Estimates, from a fitted model

Each compound, then its ML-estimated volume modulus [GPa]
PbPr2N (P4/nmm, no. 129) 72
Cu2K6O5 37.5
Ta2S2O11 54
EuZn3S4 61
Cu0.84Fe0.16O 135
Ti2.05Au2Sn0.95 133
TeCo2O4 (Fd-3m, no. 227) 102
BiSr 32.7
NiZnS2O8 78
InO 93
As0.98Se0.02 36.3
OsS4 26.3
W5La 199
R-3m Rb0.06Ba2.94MoNbO8.5 74
YRbH4 23.9
In2Ta3S6 60
Tb0.92Gd0.08Sb 65
YNb2C 137
LiSc0.995Fe0.005SiO4 129
Mo3Ce2O12 57
YHS (Fm-3m, no. 225) 92
Co0.57Rh2.43O4 213
CuSbSeO 79
Sn3Li4Se8 26.5
IrCdBa3O6 106
V0.25Fe0.75 168
SrRu4P12 171
Ba2SO 54
RbMoF4 38.9
LuC 139
NdAs12Ru4 133
La2Se7Sn2 52